| formula | space group | case | method | surface energy [J/m2] |
|---|---|---|---|---|
| Cs2Ga6Ge3S14 | P3c1 | (0001) surface | ML-r2SCAN+rVV10 | 0.21 |
| TiB2 | P-3m1 | (10-10) surface | ML-r²SCAN | 3.61 |
| O26Pb11Ta5(401) | C2/m, monoclinic | - | ML-r²SCAN | 0.66 |
| Ga6La4Pd7Y2(221) | P-43m, cubic | - | ML-PBEsol | 1.17 |
| CaCdF8NaY(100) | I-4m2, tetragonal | - | ML-r2SCAN+rVV10 | 0.76 |
| C4Co4Se(110) | P212121, orthorhombic | - | ML-r2SCAN+rVV10 | 1.01 |
| Hf2PdW3(11-23) | R-3m, rhombohedral | - | ML-r²SCAN | 2.76 |
| CoIr6Ti(102) | P4/mmm, tetragonal | - | ML-r²SCAN | 2.79 |
| AgO8S2V(10-14) | R-3, rhombohedral | - | ML-r2SCAN+U | 0.42 |
| V5W3(021) | Cmmm, orthorhombic | - | ML-r²SCAN | 3.22 |
| BGaS2Se2Ti(110) | P4, tetragonal | - | ML-r²SCAN | 0.24 |
| BaCaInRhSi2(100) | Amm2, orthorhombic | - | ML-r2SCAN+rVV10 | 0.90 |